- Ir3ReLu2 in P63/mmc, no. 194: ML-r²SCAN cohesive energy per atom 7.1 eV/atom
- AlFeSr3O6 in R-3c, no. 167: ML-r²SCAN+U phonon free energy at 200 K 47 meV atom⁻¹
- ordered CaTe0.75S0.25 in P2/c, no. 13: ML-r²SCAN+rVV10 shifted to the HSE06 gap birefringence Δn at 589 nm 0.005
- MnInFe2Ge3I16 in P-1: ML-r²SCAN+U+rVV10 electron effective mass along c 3 mₑ